Approximate values: calculated results with some random noise added.

Note on migration of the Al_Ru–Va_Ru pair in Ru: energy of vacancy formation with approximate r2SCAN meta-GGA is 2.96 eV.
[approximate r2SCAN meta-GGA] The energy of vacancy formation for migration of the Nb_Rh–Va_Rh pair in Rh is 1.7 eV.
The approximate r2SCAN meta-GGA result for the energy of vacancy formation of migration of the Nb_Au–Va_Au pair in Au is about 0.8 eV.
For reference, the approximate r2SCAN meta-GGA energy of vacancy formation for migration of the Pt_Ru–Va_Ru pair in Ru is 2.77 eV.
For the energy of vacancy formation of migration of the Ti_Nb–Va_Nb pair in Nb, approximate r2SCAN meta-GGA yields about 2.69 eV.
If you need the energy of vacancy formation for migration of the Ag_Mo–Va_Mo pair in Mo, approximate r2SCAN meta-GGA gives 3.1 eV.
At the approximate r2SCAN meta-GGA level, the energy of vacancy formation for migration of the Cr_Ni–Va_Ni pair in Ni is about 1.20 eV.
